Approximate values from a learned model (not simulated directly).

[ML-r2SCAN shifted to the HSE06 gap] NaLiSO4 [P21/c, No. 14]: birefringence value (Δn) at λ = 589 nm = 0.0051
[ML-r2SCAN shifted to the HSE06 gap] SrCuF4 [I4/mcm, No. 140]: birefringence value (Δn) at λ = 589 nm = 0.0218
[ML-r2SCAN+U shifted to the HSE06 gap] Fe12Bi6P3O34 [C2, No. 5]: birefringence value (Δn) at λ = 589 nm = 0.104
[ML-r2SCAN shifted to the HSE06 gap] RbZnC3O2 [P21/c, No. 14]: birefringence value (Δn) at λ = 589 nm = 0.248
[ML-r2SCAN+rVV10 shifted to the HSE06 gap] Na2NpCl6 [P42/mnm, No. 136]: birefringence value (Δn) at λ = 589 nm = 0.0173
[ML-r2SCAN shifted to the HSE06 gap] RbAgPbF6 [P312]: birefringence value (Δn) at λ = 589 nm = 0.055
[ML-r2SCAN+rVV10 shifted to the HSE06 gap] Cs2CdIBr3 [P21/m, No. 11]: birefringence value (Δn) at λ = 589 nm = 0.051
[ML-r2SCAN shifted to the HSE06 gap] TiAlCd3Ag3F16 [P-3m1, No. 164]: birefringence value (Δn) at λ = 589 nm = 0.0176
[ML-r2SCAN+rVV10 shifted to the HSE06 gap] RbTl2PS4 [P-421c, No. 114]: birefringence value (Δn) at λ = 589 nm = 0.127
[ML-r2SCAN shifted to the HSE06 gap] Na2PaP4N9 [Cm]: birefringence value (Δn) at λ = 589 nm = 0.114
[ML-r2SCAN shifted to the HSE06 gap] SrAlBiO6 [P312, No. 149]: birefringence value (Δn) at λ = 589 nm = 0.207
[ML-r2SCAN+rVV10 shifted to the HSE06 gap] C6H15BaO13As3 [P-1, No. 2]: birefringence value (Δn) at λ = 589 nm = 0.102
[ML-r2SCAN+rVV10 shifted to the HSE06 gap] C13H9AlAcCl6N [P-1, No. 2]: birefringence value (Δn) at λ = 589 nm = 0.28
[ML-r2SCAN shifted to the HSE06 gap] MgTa2ZnO7 [Cmcm, No. 63]: birefringence value (Δn) at λ = 589 nm = 0.060
[ML-r2SCAN+rVV10 shifted to the HSE06 gap] K3Al2As3 [P21/m]: birefringence value (Δn) at λ = 589 nm = 0.248
[ML-r2SCAN shifted to the HSE06 gap] Na2Sc4NbSn2O13 [P1, No. 1]: birefringence value (Δn) at λ = 589 nm = 0.167
[ML-r2SCAN shifted to the HSE06 gap] MgCaMnO3 [Imm2]: birefringence value (Δn) at λ = 589 nm = 0.0227
[ML-r2SCAN shifted to the HSE06 gap] NiRh2SeO6 [C2/c]: birefringence value (Δn) at λ = 589 nm = 0.47
[ML-r2SCAN+U shifted to the HSE06 gap] CuCo3O(PO4)3 [P21/m, No. 11]: birefringence value (Δn) at λ = 589 nm = 0.231
[ML-r2SCAN shifted to the HSE06 gap + SOC] Rb2BeBr4 [P21/m, No. 11]: birefringence value (Δn) at λ = 589 nm = 0.0078
[ML-r2SCAN shifted to the HSE06 gap] K2PbO2 [C2/c, No. 15]: birefringence value (Δn) at λ = 589 nm = 0.114
[ML-r2SCAN+rVV10 shifted to the HSE06 gap] KAgZnS2 [P2/c]: birefringence value (Δn) at λ = 589 nm = 0.101
[ML-r2SCAN shifted to the HSE06 gap] K3Li2GaMo4O16 [I-42d, No. 122]: birefringence value (Δn) at λ = 589 nm = 0.0110
[ML-r2SCAN+U shifted to the HSE06 gap] BiTiNbO6 [Pna21, No. 33]: birefringence value (Δn) at λ = 589 nm = 0.073
[ML-r2SCAN+U shifted to the HSE06 gap] Mn2CrV3(FeO4)6 [P1, No. 1]: birefringence value (Δn) at λ = 589 nm = 0.27
[ML-r2SCAN shifted to the HSE06 gap] KTa3O8 [Cmcm, No. 63]: birefringence value (Δn) at λ = 589 nm = 0.068
[ML-r2SCAN+rVV10 shifted to the HSE06 gap] GaYP2S8 [P222, No. 16]: birefringence value (Δn) at λ = 589 nm = 0.121
[ML-r2SCAN shifted to the HSE06 gap] Ca5Si3O13 [Pcca]: birefringence value (Δn) at λ = 589 nm = 0.034
[ML-r2SCAN shifted to the HSE06 gap] Cs2TiO(Nb2O7) [Pnma]: birefringence value (Δn) at λ = 589 nm = 0.053
[ML-r2SCAN+U shifted to the HSE06 gap] SrCaCo2Si4O14 [C2]: birefringence value (Δn) at λ = 589 nm = 0.38
[ML-r2SCAN+rVV10 shifted to the HSE06 gap] Ba2Sr3Sb4 [P21/c, No. 14]: birefringence value (Δn) at λ = 589 nm = 0.43
[ML-r2SCAN shifted to the HSE06 gap + SOC] Rb2TlPBr6 [P-1, No. 2]: birefringence value (Δn) at λ = 589 nm = 0.236